84.7SnO₂–7.1SiO₂–6.1ZnO–2Ta₂O₅ glass (mol%) / ML-r2SCAN+rVV10 (remark: a learned potential made the glass) / mass per unit volume 6.31 g/cm^3
amorphous Fe73Hf20Y7 oxide / ML-r2SCAN+rVV10 (remark: a learned potential made the glass) / mass per unit volume 6.39 g/cm^3
Si$_{20}$Zr$_{14.5}$O$_{58.3}$N$_{7.2}$ glass / ML-r2SCAN+rVV10 (remark: a learned potential made the glass) / mass per unit volume 3.65 g/cm^3
Si₀.₇₅Nb₀.₂₅O₀.₇₁₁N₀.₉₄₃ glass / ML-r2SCAN+rVV10 (remark: a learned potential made the glass) / mass per unit volume 3.51 g/cm^3
amorphous Al51Si35K14 oxide / ML-r2SCAN+rVV10 (remark: a learned potential made the glass) / mass per unit volume 2.48 g/cm^3
amorphous Si35Mo33Al32 oxynitride with 61% N / ML-r2SCAN+rVV10 (remark: a learned potential made the glass) / mass per unit volume 4.15 g/cm^3
86Al₂O₃–14Sc₂O₃ glass (mol%) / ML-r2SCAN+rVV10 (remark: a learned potential made the glass) / mass per unit volume 3.25 g/cm^3
amorphous Ti49Zr44Lu7 oxide / ML-r2SCAN+rVV10 (remark: a learned potential made the glass) / mass per unit volume 5.08 g/cm^3
30.3Ta₂O₅–48.5ZrO₂–21.2La₂O₃ glass (mol%) / ML-r2SCAN+rVV10 (remark: a learned potential made the glass) / mass per unit volume 6.83 g/cm^3
amorphous Zr48Bi26Al26 oxide / ML-r2SCAN+rVV10 (remark: a learned potential made the glass) / mass per unit volume 6.00 g/cm^3
Ti₀.₇₂Al₀.₂₈O₀.₈₃₅N₀.₆₈₃ glass / ML-r2SCAN+rVV10 (remark: a learned potential made the glass) / mass per unit volume 3.91 g/cm^3
32.1Al₂O₃–57.1HfO₂–10.7La₂O₃ glass (mol%) / ML-r2SCAN+rVV10 (remark: a learned potential made the glass) / mass per unit volume 6.53 g/cm^3
74B₂O₃–15Al₂O₃–11P₂O₅ glass (mol%) / ML-r2SCAN+rVV10 (remark: a learned potential made the glass) / mass per unit volume 2.05 g/cm^3
amorphous Si60La34B6 oxide / ML-r2SCAN+rVV10 (remark: a learned potential made the glass) / mass per unit volume 3.92 g/cm^3
Sb₄₄As₂₄S₃₂ glass / ML-r2SCAN+rVV10 (remark: a learned potential made the glass) / mass per unit volume 4.85 g/cm^3
67In₂O₃–19B₂O₃–14Nb₂O₅ glass (mol%) / ML-r2SCAN+rVV10 (remark: a learned potential made the glass) / mass per unit volume 5.94 g/cm^3
B₀.₆₆Si₀.₃₄O₀.₄₉₉N₀.₇₈₁ glass / ML-r2SCAN+rVV10 (remark: a learned potential made the glass) / mass per unit volume 2.31 g/cm^3
65.3In₂O₃–26.4SiO₂–8.3ZnO glass (mol%) / ML-r2SCAN+rVV10 (remark: a learned potential made the glass) / mass per unit volume 6.15 g/cm^3
amorphous Mo51Hf46Zn3 oxide / ML-r2SCAN+rVV10 (remark: a learned potential made the glass) / mass per unit volume 6.50 g/cm^3
B₆₂Zr₂₇W₁₁ glass / ML-DFT (r2SCAN) (remark: a learned potential made the glass) / mass per unit volume 7.54 g/cm^3
32MgO–32SnO₂–20TiO₂–16ZnO glass (mol%) / ML-r2SCAN+rVV10 (remark: a learned potential made the glass) / mass per unit volume 5.05 g/cm^3
56.2SiO₂–31.5BaO–12.4Na₂O glass (mol%) / ML-r2SCAN+rVV10 (remark: a learned potential made the glass) / mass per unit volume 3.58 g/cm^3
amorphous Ti75Tl25 oxide / ML-r2SCAN+rVV10 (remark: a learned potential made the glass) / mass per unit volume 5.16 g/cm^3
79.1ZnO–13.9TeO₂–7In₂O₃ glass (mol%) / ML-r2SCAN+rVV10 (remark: a learned potential made the glass) / mass per unit volume 5.81 g/cm^3
29.9Al₂O₃–58.4TeO₂–11.7ZnO glass (mol%) / ML-r2SCAN+rVV10 (remark: a learned potential made the glass) / mass per unit volume 4.59 g/cm^3
non-crystalline La₆₉Ti₂₁B₁₀ / ML-DFT (r2SCAN) (remark: a learned potential made the glass) / mass per unit volume 5.90 g/cm^3
Si₀.₈₄Te₀.₁₆O₀.₈N₀.₈ glass / ML-r2SCAN+rVV10 (remark: a learned potential made the glass) / mass per unit volume 3.30 g/cm^3
amorphous Ni51Nb25Ge24 oxide / ML-r2SCAN+rVV10 (remark: a learned potential made the glass) / mass per unit volume 4.89 g/cm^3
amorphous Si69Zr22B9 oxide / ML-r2SCAN+rVV10 (remark: a learned potential made the glass) / mass per unit volume 2.79 g/cm^3
63.9HfO₂–14.3Al₂O₃–12.2La₂O₃–9.5Y₂O₃ glass (mol%) / ML-r2SCAN+rVV10 (remark: a learned potential made the glass) / mass per unit volume 7.16 g/cm^3
amorphous As27Si15Se58 / ML-r2SCAN+rVV10 (remark: a learned potential made the glass) / mass per unit volume 3.86 g/cm^3
amorphous Ga50Si39Sn11 oxide / ML-r2SCAN+rVV10 (remark: a learned potential made the glass) / mass per unit volume 4.00 g/cm^3